Surrogate-model predictions

crystal  method  remark  interface separation energy [J m⁻²]
BaMoO3(111)/Pd(100) interface  ML-predicted r2SCAN+rVV10  -  3.4
Immm V3B4(110) on P-4m2 InGaP2(100) [zincblende (110)]  ML-predicted r2SCAN+rVV10  this method failed a lab check: work of separation  2
AgGaSe2(110)/LaInO3(100) interface  ML-predicted r2SCAN+rVV10  -  1.1
SiS2(110)/cubic ZnS(100) interface  ML-predicted r2SCAN+rVV10  -  0.2